Surrogate-model predictions

theta-aluminum oxide, pair made of P substituting for O and the Al self-interstitial by ML-estimated HSE (remark: shallow levels aren't counted) => (4+/2+) thermodynamic transition level above the valence band edge 1.05 eV